Ti6Mo2Bi in No. 148
functional: ML-DFT (r2SCAN)
ΔEf: -0.07 eV/atom

Mg4Cd2Hg2Te2Se3S3 in No. 5
functional: ML-G0W0 with spin-orbit coupling
estimated Eg: 2.22 eV

In0.375Al0.625As0.75P0.25/MgS interface, coherently strained to (001)-oriented AlAs0.875Sb0.125
functional: ML-HSE06 with spin–orbit coupling
remark: this method failed a lab check
conduction band offset of MgS with respect to In0.375Al0.625As0.75P0.25: 0.17 eV

NdO(NO3) in No. 39
functional: ML-r²SCANh
high-frequency dielectric constant ε∞: 2.95

Ge/Ge0.6875Si0.3125 interface, coherently strained to (110)-oriented ZnSe0.75Te0.25
functional: ML-HSE06 with spin–orbit coupling
remark: this method failed a lab check
valence band offset of Ge with respect to Si0.3125Ge0.6875: 0.17 eV

CuSb2F12 in No. 2, (001) facet
functional: ML-r²SCAN+rVV10
ionisation energy: 9.40 eV

HfNb3Zn in P4mm
functional: ML-DFT (r2SCAN)
plasma frequency: 5.02 eV

Ca2GeO4(100) [Pnma] with a GeO2(110) [P42/mnm] overlayer
functional: ML-r²SCAN+rVV10 with HSE06 band edges
valence band offset of GeO2 with respect to Ca2GeO4: -1.90 eV

BeGeSi2As2 in No. 36, Zn in an interstitial position
functional: an ML model of the study of a defect (r²SCAN, against HSE06's band edges)
remark: further charges may be stable
defect formation energy at mid-gap under the most favorable growth conditions: 2.75 eV

C6H4N2O7U in P212121
functional: ML-hybrid DFT (HSE06)
high-frequency dielectric constant ε∞: 2.80

LiInW2O8 in P2/c, (100) surface, from the bulk band edges
functional: ML-DFT (r2SCAN)
ionisation energy: 7.14 eV

Lu2Pt3Al in No. 166, (01-12) facet
functional: ML-DFT (r2SCAN)
work function: 3.85 eV

SrZrO3(010) [Pnma] with an AgAlTe2(110) [I-42d] overlayer, coincidence cell 2
functional: ML-r²SCAN+rVV10 with HSE06 band edges
valence band offset of AgAlTe2 with respect to SrZrO3: 2.89 eV

KAg2NbSe4 in No. 2, Se-site vacancy
functional: ML-hybrid DFT (HSE06)
remark: further charges may be stable
charge-state transition level (+1/0) referenced to the VBM: 0.56 eV

Zr3Ge2BiTe2 in No. 221
functional: ML-r²SCAN+rVV10
ΔEf: -0.69 eV/atom

Ca5O6 in No. 12, (10-1) facet, from the bulk band edges
functional: ML-DFT (r2SCAN)
ionisation energy: 4.46 eV